formula	space group	functional	valence-band spin-splitting strength α$_{v}$ [eV Å]
Ba$_{2}$Cu$_{2}$Ni$_{2}$SnP$_{2}$Br$_{8}$	P-1, #2	ML-r2SCAN + spin-orbit coupling	0.0000
Rb$_{2}$PdPt$_{2}$S$_{4}$	Fmmm, #69	ML-r2SCAN + spin-orbit coupling	0.0000
CuAlBr$_{4}$	C2/c, #15	ML-r2SCAN + spin-orbit coupling	0.0000
LiAgGeO$_{2}$	P2, #3	ML-r2SCAN + spin-orbit coupling	0.1226